# Estimates from a network trained on simulations for real and hypothetical materials (not calculations)

formula, theory, remark, n-type barrier height [eV]
β-Ga2O3(100) contacted by Zr3Cu4Si2, ML-r2SCAN with HSE06 band edges, this method failed a lab check, 0.1